Calculated results with some random noise added

Within approximate HSE06 hybrid DFT, the N-vacancy pair (N_O–V_Al) in α-aluminium oxide (remark: N_O–v_Al(+2) can rearrange into a lower defect; N_O–v_Al(+1) can rearrange into a lower defect; N_O–v_Al can rearrange into a lower defect) is found to have an E(+2/+1) - E_VBM of 1.7 eV.